Q: What does ML-r²SCAN give for Ta4GeSe2 [Cmcm]?
A: The interband ε2 (0.75 eV) is 41.9.

Q: What does ML-r2SCAN+rVV10 give for the (010) surface of SeOF2 [Pca21]?
A: The estimated gap at face is 4.75 eV.

Q: What does ML-r²SCAN give for Ni2Cu [I4/mmm]?
A: The hydrostatic bulk modulus is 199 GPa.

Task: estimate the ML-r2SCAN+rVV10 shifted to the HSE06 gap result for K4Sc3Hg4IrCl24 [P312].
Answer: efficiency of an ideal solar cell 0.5 μm thick by direct absorption 0.7 %

Task: estimate the ML-r²SCAN result for Ag3Zn2F8 [C2/m].
Answer: net magnetic moment 0.098 μB per atom

Task: estimate the ML-r²SCAN result for Ba2Sr2NiP2O11 [P-4m2].
Answer: highest phonon frequency 1064 cm-1

Q: What does ML-r²SCAN give for Lu2CrCo [Pm-3m]?
A: The Poisson ratio is 0.239.

Task: estimate the ML-r2SCAN+rVV10 result for BaVP [P4/nmm].
Answer: resistivity times mean free path along worst axis 137 ×10⁻¹⁶ Ω m²

Q: What does ML-r²SCAN give for La3Ir2FeZn3 [P-62m]?
A: The estimated band gap with spin-orbit coupling is 0.00 eV.

Task: estimate the ML-r2SCAN+U+rVV10 shifted to the HSE06 gap result for CsMnPuCl6 [P312].
Answer: refractive index at long wavelengths 1.62

Q: What does ML-r²SCAN give for Ba2Sr2GePdO8 [P4mm]?
A: The r2SCAN gap without the coupling is 0.27 eV.

Task: estimate the ML-r2SCAN shifted to the HSE06 gap result for Cs2ScF4 [Cmce].
Answer: refractive index at 589 nm (along c) 1.63

Task: estimate the ML-r²SCAN result for NiRu2PdAl4 [R-3m].
Answer: interband ε2 (0.5 eV) 44.4

Q: What does ML-r²SCAN give for Cr3W2Pt [P4/mmm]?
A: The plasmonic quality −ε1/ε2 at 633 nm is 0.10.

Q: What does ML-r²SCAN give for Ni2GaAl [Fm-3m]?
A: The reflectance (633 nm) is 34.7 %.

Task: estimate the ML-r²SCAN result for TaZn2Ga2FeNi2 [Pmc21].
Answer: elastic constant (C33) 231 GPa

Q: What does ML-r2SCAN+rVV10 and r2SCAN give for MgHgZn2Se4 [I-42m]?
A: The hole polaron binding is 28 meV.

Task: estimate the ML-r2SCAN+rVV10 shifted to the HSE06 gap result for MgBe3Se4 [I-42m].
Answer: refractive index at 589 nm (along c) 2.38

Q: What does ML-r2SCAN+U give for LiPdCrO4 [P4122]?
A: The lead of parallel spins over the best other order is -8 meV per magnetic atom.

Q: What does ML-r²SCAN give for Al3Ga4SnAs [Pmma]?
A: The interband ε2 (3 eV) is 12.8.

Q: What does ML-r²SCAN give for NbNiRuV [Pnma]?
A: The elastic constant (C12) is 193 GPa.

Q: What does ML-r2SCAN shifted to the HSE06 gap give for Cs2Na3InO4 [Pnnm]?
A: The efficiency of an ideal solar cell 0.5 μm thick by direct absorption is 0.3 %.

Q: What does ML-r²SCAN give for Pd4Si [Fdd2]?
A: The highest plasma frequency is 4.77 eV.

Q: What does ML-r2SCAN+rVV10 give for KSrBiCl6 [P312]?
A: The distance to the next valence band is 0.595 eV.

Q: What does ML-r²SCAN give for Sr2PdBi7 [P-4m2]?
A: The reflectance (dip in reflectance) is 52.2 %.

Q: What does ML-r2SCAN + SOC give for K4SrU3O12 [Cmcm]?
A: The conduction spin splitting is 0.0 meV.

Task: estimate the ML-r²SCAN result for MgGa6Sn5 [Cmmm].
Answer: interband ε2 (5 eV) 1.45

Task: estimate the ML-r²SCAN result for PbWO3(SeO3) [C2].
Answer: distance to the next valence band 0.340 eV

Task: estimate the ML-r²SCAN result for SrAu6Bi2 [Immm].
Answer: universal anisotropy index 1.70

Q: What does ML-r²SCAN give for Mg3Rh2CuPd3 [P-62m]?
A: The reflectance (450 nm) is 52.8 %.

Task: estimate the ML-r2SCAN shifted to the HSE06 gap result for stannic selenate [P21/c].
Answer: estimated onset above band gap 0.585 eV

Q: What does ML-r2SCAN+rVV10 give for Ca3Mg2Pb10O15 [Pnma] (at 300 K)?
A: The median free path (heat carriers) is 26.2 nm.